Machine-learning estimates, not calculations

- orthorhombic CrB(111) on top of orthorhombic AuSn4(001): surrogate r²SCAN+rVV10 work of separation 1.64 J m⁻²
- hexagonal NbB2(0001) on top of orthorhombic Ge2ON2(110): surrogate r²SCAN+rVV10 (remark: this method failed a lab check: work of separation) work of separation 3.08 J m⁻²
- P4/mmm CoPt(101) on P-3m1 Ge2As2Te5(0001): surrogate r²SCAN+rVV10 (remark: this method failed a lab check: work of separation) work of separation 1.41 J m⁻²
- cubic Nb3Sn(110) on top of cubic TbHg(100): surrogate r²SCAN+rVV10 work of separation 3.3 J m⁻²
- Pm-3m NdCd(100) on I-42d SiO2(100): surrogate r²SCAN+rVV10 (remark: this method failed a lab check: work of separation) work of separation 2.73 J m⁻²
- P-3m1 TiS2(0001) on P-31m CaSb2O6(11-20): surrogate r²SCAN+rVV10 work of separation 0.29 J m⁻²
- hexagonal Ti5Si3(0001) on top of orthorhombic SrH2(001): surrogate r²SCAN+rVV10 (remark: this method failed a lab check: work of separation) work of separation 1.74 J m⁻²
- rhombohedral Sb(0001) on top of rhombohedral RbHoSe2(0001): surrogate r²SCAN+rVV10 (remark: this method failed a lab check: work of separation) work of separation 0.22 J m⁻²
- orthorhombic BaAg2(112) on top of cubic LaMg2(100): surrogate r²SCAN+rVV10 work of separation 1.52 J m⁻²
- rock-salt TbAs(100) on top of orthorhombic V2B3(010): surrogate r²SCAN+rVV10 work of separation 2.76 J m⁻²
- Im-3m Ta(100) on I41/a BaAu2O4(100): surrogate r²SCAN+rVV10 (remark: this method failed a lab check: work of separation) work of separation 5.21 J m⁻²
- interface between Ga(010) and Ti5Si3(10−10) (Mn5Si3 structure): surrogate r²SCAN+rVV10 (remark: this method has passed no lab check, and failed one on pairs that react) work of separation 2.53 J m⁻²
- brownmillerite-type Ca2Al2O5(010) on top of antifluorite Na2Te(110): surrogate r²SCAN+rVV10 work of separation 1.12 J m⁻²
- Pnma SrNbO3(010) on Fm-3m TbAs(100): surrogate r²SCAN+rVV10 work of separation 2.27 J m⁻²
- perovskite LaLuO3(100) on top of spinel Mg2GeO4(110): surrogate r²SCAN+rVV10 work of separation 2.98 J m⁻²
- P-6m2 MoP(0001) on Cmcm ZrSi2(010): surrogate r²SCAN+rVV10 work of separation 5.23 J m⁻²
- P63mc CdSe(10-10) on P63/mmc LaSeF(0001): surrogate r²SCAN+rVV10 work of separation 0.82 J m⁻²
- P6/mmm HfB2(10-11) on P42/mnm MgF2(110): surrogate r²SCAN+rVV10 (remark: this method failed a lab check: work of separation) work of separation 0.65 J m⁻²
- orthorhombic ZrPtGe(001) on top of hexagonal Nb3S4(11-20): surrogate r²SCAN+rVV10 work of separation 1.61 J m⁻²
- Pm-3m LaCd(110) on I4/mmm HfH2(112): surrogate r²SCAN+rVV10 work of separation 1.96 J m⁻²
- K(110) on W-ended WC(0001) (tungsten carbide structure): surrogate r²SCAN+rVV10 (remark: this method has passed no lab check, and failed one on pairs that react) work of separation 1.04 J m⁻²
- P42/mcm AgTaF6(001) on P43212 ZnP2(001): surrogate r²SCAN+rVV10 work of separation 0.8 J m⁻²
- orthorhombic Pd7Se4(010) on top of cubic BeSe(110): surrogate r²SCAN+rVV10 (remark: this method failed a lab check: work of separation) work of separation 1.01 J m⁻²
- orthorhombic SrRuO3(010) on top of L12 VRh3(110): surrogate r²SCAN+rVV10 work of separation 4 J m⁻²